# ML estimates for materials that may not exist

[ML-HSE06] NiNb3(PO4)6 [P1, triclinic]: estimated E_gap = 2.08 eV
[ML-DD-r2SCANH with spin-orbit coupling] Sr2TeS [P212121, orthorhombic]: estimated E_gap = 3.25 eV
[ML-HSE06] GaPO4 [I-4, tetragonal]: estimated E_gap = 6.86 eV
[ML-GW (G0W0 from r2SCAN)] Ba2V3(PCl6)Cl18 [R32]: estimated E_gap = 3.74 eV
[ML-HSE06] Al8VZn3Ga32 [C2/m, monoclinic]: estimated E_gap = 0.00 eV
[ML-HSE06] K2Ba2SrO4 [R3m, rhombohedral]: estimated E_gap = 3.31 eV
[ML-HSE06] CaMgSe2 [R3m]: estimated E_gap = 3.15 eV
[ML-HSE06] Ca16MgTi2HgO22 [Pmc21]: estimated E_gap = 3.39 eV
[ML-G0W0 with spin-orbit coupling] Be6Cd9Sn2Te3S14 [I-4m2, tetragonal]: estimated E_gap = 1.15 eV
[ML-HSE06] BaSr4Lu2Bi4O18 [P21, monoclinic]: estimated E_gap = 2.33 eV
[ML-GW (G0W0 from HSE06)] La3Mn2S6Cl [P21, monoclinic]: estimated E_gap = 3.16 eV
[ML-HSE06] ZnSiAsP [Cc, monoclinic]: estimated E_gap = 1.82 eV
[ML-HSEsol] CdBeSe2 [R3, rhombohedral]: estimated E_gap = 2.73 eV
[ML-HSE06] Cs2Cd3Cl8 [C2/m, monoclinic]: estimated E_gap = 5.06 eV
[ML-HSE06] InGe2SbTe6 [P-1, triclinic]: estimated E_gap = 0.64 eV
[ML-evGW0] Ca3Tl2O6 [R-3, rhombohedral]: estimated E_gap = 2.84 eV
[ML-HSE06] MgMoF5 [C2/c, monoclinic]: estimated E_gap = 4.00 eV
[ML-HSE06] HgP2 [C2/m, monoclinic]: estimated E_gap = 0.00 eV
[ML-HSE06] GaSrAsS4 [P21/m, monoclinic]: estimated E_gap = 2.69 eV
[ML-HSE06] Ca4O7 [P-1]: estimated E_gap = 5.07 eV
[ML-HSE06] Li2PbPuCl8 [P-1, triclinic]: estimated E_gap = 1.95 eV
[ML-HSE06] C4H5N3O5 [Cc, monoclinic]: estimated E_gap = 4.32 eV
[ML-HSE06+D3] NiHfS3 [R-3]: estimated E_gap = 2.07 eV
[ML-HSE06] V2As3 [C2/m, monoclinic]: estimated E_gap = 0.00 eV
[ML-HSEsol] Al3P4H3 [Cmc21, orthorhombic]: estimated E_gap = 2.62 eV
[ML-DD-r2SCANH with spin-orbit coupling] Li11ZnCr6O24 [P1]: estimated E_gap = 3.30 eV
[ML-HSE06] Cs3Sc2F9 [P4/mmm]: estimated E_gap = 8.62 eV
[ML-HSE06] Na3YSb2O8 [P-1, triclinic]: estimated E_gap = 4.28 eV
[ML-G0W0 with spin-orbit coupling] AgBe2GaSe4 [Cm, monoclinic]: estimated E_gap = 1.73 eV
[ML-GW (G0W0 from r2SCAN)] NaLi3MoO5 [Pnma, orthorhombic]: estimated E_gap = 5.96 eV
[ML-HSE06] Sr5AmTiO9 [C2/m, monoclinic]: estimated E_gap = 2.68 eV
[ML-HSE06] Li3CuS8 [R-3, rhombohedral]: estimated E_gap = 0.00 eV